Formula; Symmetry; Case; Method; Remark; Result
Al₉In₃Ga₄N₁₆; P1̄, #2; Sn_In; ML-HSE06 hybrid DFT; further charges may be stable; E(+/0) - E_VBM 3.41 eV
RbCa4Sb3O; I4/mcm; (100) surface; ML-r2SCAN+rVV10; -; VBM depth below vacuum 2.56 eV